Estimates, from a fitted model

For each compound: ML-estimated bulk modulus [GPa]; ML-estimated characteristic Debye temperature [K]
CeAs2H2O6 (space group P-3m1, No. 164) is 41.8 305
Nb4C3 is 263 608
MnHgGe2N4 is 152 401
K0.6Na1.4MgC2O6 is 61 499
PO is 12.5 298
SrBaH4 is 33.5 283
CdSi2S5 is 30.3 270
Hf8N7 is 254 427
La3C6N11 is 67 364
Ca0.98Sr0.03Sn1.01Fe0.01Si0.98O5 is 120 513
AlHf2N is 180 420
Br8Sr3Zn is 24.9 171
GaNO4 is 27.6 309
LiH4N7 is 13.0 333
Fe2.01SiO4.52F1.48H0.43 is 120 542
HfZnO3 (space group R-3, No. 148) is 182 395
Fe3S2 (space group R32, No. 155) is 103 367
MoSr2O5 is 70 367
GaKSi2O6 is 75 533
Pb2NiCu2Se2S2 is 53 190
NiB12 is 220 1146
Fe(ClO3)3 is 22.8 266
DyInO3 is 165 406
YHg2Al3 (space group P6/mmm) is 81 279